According to ML-r2SCAN with HSE06's shift, amorphous aluminum titanium silicon oxide (Ti/(Al+Ti+Si) = 0.22, Si/(Al+Ti+Si) = 0.13) (remark: a learned potential made the glass; this method failed a lab check) has an estimated band gap energy by the Tauc method of 4.39 eV.
At the ML-r2SCAN level, the (21-31) surface of GaInAsP (R3m) (from the bulk band edges) shows an IP of 4.88 eV.
According to ML-r2SCAN+rVV10, amorphous Si57B25Zr18 oxynitride with 40% N (remark: a learned potential made the glass) has a ρ of 3.05 g/cm³.
At the ML-RPBE level, the (001) surface of TiTcN2 (No. 59) shows a RPBE ΔE_ads(*Cl) of -0.92 eV.
At the ML-r2SCAN, from the Fermi surface level, Y2TiB3 (R-3m) shows a ⟨ħω_p⟩ of 3.43 eV.
At the ML-r2SCAN+rVV10 level, the (12-30) surface of K2Ga3Pd9Sn3P4 (No. 174) shows a γ_surf of 0.93 J m⁻².
According to ML-r2SCAN+rVV10, 2L-ZrRhTe4 (remark: this method failed a lab check) has a W_sep of 0.394 J m⁻².
At the ML-r2SCAN level, 3C-SiC(110) with a Rh3Se8 overlayer shows an interface energy E_int of 1.91 J m⁻².